| crystal | functional | unrelaxed work of separation [J/m²] |
|---|---|---|
| monolayer ZrSe2 on Rh(111) | ML-r2SCAN+rVV10 | 1.57 |
| monolayer Bi2Te3 on Sc(0001) | ML-r2SCAN+rVV10 | 3.70 |
| V(110)/monolayer MoS<sub>2</sub> junction | ML-r2SCAN+rVV10 | 2.55 |
| Hf(0001)/monolayer ZrS<sub>2</sub> junction | ML-r2SCAN+rVV10 | 3.24 |
| As(0001)/monolayer PtS<sub>2</sub> junction | ML-r2SCAN+rVV10 | 0.28 |
| Al(111)/monolayer SnSe<sub>2</sub> junction | ML-r2SCAN+rVV10 | 4.88 |
| Al(100)/monolayer SnSe<sub>2</sub> junction | ML-r2SCAN+rVV10 | 5.86 |
| Rh(111)/monolayer PdS<sub>2</sub> junction | ML-r2SCAN+rVV10 | 2.08 |
| TaSe<sub>2</sub>/monolayer Bi<sub>2</sub>Te<sub>3</sub> junction | ML-r2SCAN+rVV10 | 0.27 |
| monolayer HfSe2 on Ta2Se | ML-r2SCAN+rVV10 | 0.38 |
| TiS<sub>2</sub>/monolayer MoS<sub>2</sub> junction | ML-r2SCAN+rVV10 | 0.28 |
| VTe<sub>2</sub>/monolayer BiOBr junction | ML-r2SCAN+rVV10 | 0.23 |
| Ca<sub>2</sub>N/monolayer SnSe<sub>2</sub> junction | ML-r2SCAN+rVV10 | 2.68 |
| monolayer MoTe2 on PtTe2 | ML-r2SCAN+rVV10 | 0.28 |
| WSi<sub>2</sub>(110)/monolayer PtSe<sub>2</sub> junction | ML-r2SCAN+rVV10 | 1.24 |
| Sb(01-12)/monolayer h-BN junction | ML-r2SCAN+rVV10 | 0.29 |
| Ni(100)/monolayer MoSSe (Se side down) junction | ML-r2SCAN+rVV10 | 1.45 |
| Bi(01-12)/monolayer α-In<sub>2</sub>Se<sub>3</sub> (tetrahedral In down) junction | ML-r2SCAN+rVV10 | 0.28 |
| ZrC(100)/monolayer GaS junction | ML-r2SCAN+rVV10 | 0.50 |
| monolayer InSe on In(001) | ML-r2SCAN+rVV10 | 0.32 |
| Sc(10-10)/monolayer HfS<sub>2</sub> junction | ML-r2SCAN+rVV10 | 2.93 |
| monolayer InSe on VS2 | ML-r2SCAN+rVV10 | 0.25 |
| Hf(0001)/monolayer MoSSe (Se side down) junction | ML-r2SCAN+rVV10 | 2.12 |
| VN(100)/monolayer WS<sub>2</sub> junction | ML-r2SCAN+rVV10 | 0.57 |